Estimates, from a fitted model

As for NaAu3S1.98Se0.02, its ML-estimated thermal conductivity is 1.35 W/(m K).
The ML-estimated band gap of Pr3Ge0.4Si1.6Cl3O7 is on the order of 5.57 electron volts.
Short answer: ML-estimated thermal conductivity of ordered Cs0.5Rb0.5Cl is 0.91 W/(m K).
Here, BaBiS3 [P212121] has an ML-estimated band-gap energy of 1.57 eV.